Surrogate-model predictions

the rhombohedral Bi(01-12)/tetragonal Nb₅Si₃(110) interface was studied in ML-predicted r2SCAN+rVV10, where its work of separation W_sep equals 2.5 J m⁻².
the trigonal Ta₂C(0001)/orthorhombic RbO(011) interface was studied in ML-predicted r2SCAN+rVV10 (remark: this method failed a lab check: work of separation), where its work of separation W_sep equals 0.5 J m⁻².
Within ML-predicted r2SCAN+rVV10, the body-centered cubic W(100)/hexagonal BaAg₅(0001) interface is found to have a work of separation W_sep of 2.9 J m⁻².
Within ML-predicted r2SCAN+rVV10, the cubic LiBr(100)/orthorhombic Ba₂PdF₆(100) interface is found to have a work of separation W_sep of 0.6 J m⁻².
P42/mnm TaO2(110) on Pnma ZrPtGe(100) was studied in ML-predicted r2SCAN+rVV10, where its work of separation W_sep equals 2.4 J m⁻².
Within ML-predicted r2SCAN+rVV10, the ζ-Fe2N-type V₂C(010)/trigonal GaPO₄(10-12) interface (remark: this method failed a lab check: work of separation) is found to have a work of separation W_sep of 3 J m⁻².
Within ML-predicted r2SCAN+rVV10, the cubic ScSe(100)/tetragonal Ta₂B(101) interface is found to have a work of separation W_sep of 2.7 J m⁻².
the cubic MgAg(100)/body-centered cubic Mo(110) interface was studied in ML-predicted r2SCAN+rVV10, where its work of separation W_sep equals 2.7 J m⁻².
F-43m ZnS(100) on Pnma LaGaO3(001) was studied in ML-predicted r2SCAN+rVV10, where its work of separation W_sep equals 0.9 J m⁻².
Fm-3m TiN(100) on P21/c NdSe2(100) was studied in ML-predicted r2SCAN+rVV10 (remark: this method failed a lab check: work of separation), where its work of separation W_sep equals 1 J m⁻².
Within ML-predicted r2SCAN+rVV10, the cubic HfRu(110)/hcp Er(10-10) interface is found to have a work of separation W_sep of 3.3 J m⁻².
Within ML-predicted r2SCAN+rVV10, P4/nmm ZrSiSe(001) on Pm-3m BaSnO3(100) (remark: this method failed a lab check: work of separation) is found to have a work of separation W_sep of 0.4 J m⁻².
the t-ZrO₂(100)/monoclinic LuNbO₄(010) interface was studied in ML-predicted r2SCAN+rVV10, where its work of separation W_sep equals 1.2 J m⁻².
P-3m1 Ag2BaS2(0001) on I4/mmm Sm2O2Te(103) was studied in ML-predicted r2SCAN+rVV10, where its work of separation W_sep equals 0.8 J m⁻².
Within ML-predicted r2SCAN+rVV10, the tetragonal YSi₂(001)/body-centered cubic W(110) interface is found to have a work of separation W_sep of 4 J m⁻².
Cmcm TaB(010) on I4/mmm In(110) was studied in ML-predicted r2SCAN+rVV10, where its work of separation W_sep equals 3.2 J m⁻².
Within ML-predicted r2SCAN+rVV10, the ε-Ni₃N(10-11)/orthorhombic SiSe₂(110) interface (remark: this method failed a lab check: work of separation) is found to have a work of separation W_sep of 1.3 J m⁻².
Within ML-predicted r2SCAN+rVV10, the face-centered cubic Al(100)/trigonal PtSe₂(0001) interface is found to have a work of separation W_sep of 0.7 J m⁻².
P6/mmm MgB2(10-11) on Pm-3m LaZn(110) was studied in ML-predicted r2SCAN+rVV10, where its work of separation W_sep equals 2.2 J m⁻².
Within ML-predicted r2SCAN+rVV10, P4/mmm MnIr(110) on P6/mmm LaZn5(10-10) is found to have a work of separation W_sep of 3.6 J m⁻².
the hexagonal WN(10-10)/SiC(110) (F-43m) interface was studied in ML-predicted r2SCAN+rVV10 (remark: this method failed a lab check: work of separation), where its work of separation W_sep equals 1.9 J m⁻².
the trigonal MgO₂H₂(0001)/triclinic HfZrO₄(001) [baddeleyite (001)] interface was studied in ML-predicted r2SCAN+rVV10, where its work of separation W_sep equals 0.7 J m⁻².
the rock-salt NbN(100)/anti-ThCr2Si2-type Gd₂BiO₂(103) interface was studied in ML-predicted r2SCAN+rVV10, where its work of separation W_sep equals 1.7 J m⁻².
Within ML-predicted r2SCAN+rVV10, the cubic Laves phase PrMg₂(110)/hexagonal MoTe₂(0001) interface (remark: this method failed a lab check: work of separation) is found to have a work of separation W_sep of 1.1 J m⁻².